# Predictions of a model fitted to DFT

Q: What does ML-r2SCAN+rVV10 with HSE06 band edges give for cubic BaO (100) deposited on tetragonal BaHfN₂ (001)?
A: The valence offset (film less substrate) is -1.37 eV.